Estimates, from a fitted model

# ML-estimated electron affinity [eV]; ML-estimated Debye temperature [K]; ML-estimated formation enthalpy [eV per atom]
Mn2C2O7 | 4.29 480 -1.77
Y<sub>2</sub>RhF<sub>9</sub> | 4.28 380 -3.55
CsPrBeSe3 | 1.28 180 -1.63
Rb<sub>3</sub>MnCl<sub>5</sub> | 1.55 190 -2.07
Mn<sub>0.6</sub>Sn<sub>1.4</sub>N<sub>2</sub> | 3.90 420 -0.14
CaSnP<sub>2</sub> | 3.23 270 -0.64
BeIn<sub>6</sub>S<sub>10</sub> | 4.85 260 -0.79
BaTl<sub>2</sub>SnSe<sub>4</sub> | 3.93 150 -0.90
triclinic Te<sub>0.7</sub>Se<sub>0.3</sub> (P1) | 4.69 150 -0.04
Ga4Zn3S9 | 4.09 310 -0.96
Se<sub>0.6</sub>S<sub>0.4</sub> | 3.82 150 0.01
Zn<sub>2</sub>O | 4.02 290 -0.97
H<sub>6</sub>PbNCl<sub>3</sub>O | 2.60 210 -0.83
Cs<sub>5</sub>Li<sub>4</sub>Cl<sub>9</sub> | 0.28 190 -2.22
Zn<sub>0.73</sub>Ge<sub>1.27</sub>N<sub>2</sub> | 3.89 590 -0.39
Ho<sub>0.75</sub>Y<sub>0.25</sub>N | 2.95 500 -1.96